Surrogate-model predictions.

ML-DFT-r2SCAN gives a-SiO<sub>2</sub>/(Zr,Ba)O<sub>x</sub>/a-HfO<sub>2</sub> (Zr:Ba = 75:25 in the interlayer) (remark: a learned potential made the glass; this method failed a lab check; the HfO2 is largely crystalline) a V<sub>th</sub> shift of -0.530 V.
an ML model of the study of a defect (r²SCAN+rVV10, against HSE06's band edges) predicts that interstitial H in Be5Sb2Te4 in I41/amd (remark: further charges may be stable) has a defect formation energy (DFE) with E<sub>F</sub> at the center of the band gap, under defect-favoring growth conditions of 1.61 eV.